Machine-learning estimates, not calculations

La2O3 in P-3m1, C migration by the vacancy mechanism, hexagonal, on O's site, paired with a vacancy of O, charge +2; ML-r²SCAN; migration barrier: 1.05 eV
gallium nitride (GaN) in P6$_{3}$mc, diffusion of interstitial scandium, wurtzite, triply positive; estimated r²SCAN; migration barrier: 1.56 eV